# Values estimated by a neural network

When K₃GaO₃ (C2) is calculated with ML-r2SCAN shifted to the HSE06 gap, the double refraction for 589 nm light is 0.039. When Sr₂Ca₂Sn₂Pd₃Pt₃ (P6₃/mmc) is calculated with ML-r²SCAN, the hyperbolic bandwidth is 0.000 eV. We ran ML-r2SCAN+rVV10 on the LaTe(100)/HoTe(100) interface and found that its contact potential is -0.48 eV. We ran ML-r²SCAN on UPt₂Al₃ (P6/mmm) and found that its largest magnetic moment from the spin density integrated over an atomic sphere is 2.48 Bohr magnetons. When Fm-3m Pt(100) on F-43m LiAlGe(110) is calculated with ML-r2SCAN+rVV10 with HSE06 band edges (remark: this method failed a lab check), the hole Schottky barrier is 0.07 eV. We ran ML-r²SCAN on Zr9Zn8In4Cu12 (Immm) and found that its average interband ε₂ between 800 and 2500 nm is 39.2. When Cs₂MnF₆ (C2/m) is calculated with ML-r2SCAN+U shifted to the HSE06 gap, the birefringence in the long-wavelength limit is 0.0117. When I4/mmm Mn3Ga(001) on I4/mmm Ba2ZrS4(001) is calculated with ML-r2SCAN+rVV10, the interface dipole is 1.64 eV.